# Estimates from a network trained on simulations for materials that may not exist (not calculations)

Formula & Space group & Case & Method & Result \\
\hline
In3Cu7Rh8 & Cmmm, no. 65 & (021) facet & an ML model of the study of adsorption in HSE06+D4 (starting from r2SCAN's structures) & adsorption energy of CO by HSE06+D4 -2.56 eV \\
CuGa2Te & Cmcm, no. 63 & (110) facet & an ML model of the study of adsorption in HSE06 (starting from r2SCAN+rVV10's structures) & adsorption energy of O by HSE06 0.61 eV \\
AuAgK2 & Pmma, no. 51 & (011) facet & ML-RPBE & adsorption energy of C by RPBE 4.47 eV \\
Sn2Mo & Fddd, no. 70 & (311) facet & ML-RPBE & adsorption energy of N by RPBE -0.44 eV \\
ZnAu2Ge & Fm-3m, no. 225 & (331) facet & an ML model of the study of adsorption in HSE06 (starting from r2SCAN's structures) & adsorption energy of H by HSE06 0.09 eV \\
Pt4IrFe2 & C2/m, no. 12 & (001) facet & ML-r²SCAN & adsorption energy of NH2 by r2SCAN -0.02 eV \\
Na3Sr2NbO6 & C2/m & (010) surface & ML-r²SCAN & adsorption energy of S by r2SCAN -0.61 eV \\
Ru2NbO6 & Cmmm & (110) surface & ML-BEEF-vdW, on RPBE's structures & adsorption energy of O by BEEF-vdW 1.17 eV \\
KCuTiSe3 & Cmcm & (111) surface & an ML model of the study of adsorption in HSE06+D4 (starting from r2SCAN's structures) & adsorption energy of H by HSE06+D4 0.21 eV \\
Zr2HfUC4 & R3m, no. 160 & (01-18) facet & an ML model of the study of adsorption in HSE06 (starting from r2SCAN's structures) & adsorption energy of H by HSE06 -0.62 eV \\
Pb2Sb & Cmc21, no. 36 & (131) facet & ML-RPBE & adsorption energy of S by RPBE -0.05 eV \\
AlNaO2 & I-42d, no. 122 & (110) facet & an ML model of the study of adsorption in HSE06+D4 (starting from r2SCAN's structures) & adsorption energy of OH by HSE06+D4 0.59 eV \\
Ti2B2Ga & Cmmm & (010) surface & ML-BEEF-vdW, on RPBE's structures & adsorption energy of CO by BEEF-vdW -2.22 eV \\
Ir3SnCu4Ba2 & P4mm, no. 99 & (001) facet & an ML model of the study of adsorption in HSE06+D4 (starting from r2SCAN's structures) & adsorption energy of H by HSE06+D4 -0.34 eV \\
Al4Fe3Pd & P4/mmm, no. 123 & (104) facet & an ML model of the study of adsorption in HSE06+D4 (starting from r2SCAN's structures) & adsorption energy of S by HSE06+D4 -2.16 eV \\
Co7Rh2 & P-31m, no. 162 & (0001) facet & ML-RPBE & adsorption energy of N by RPBE -0.05 eV \\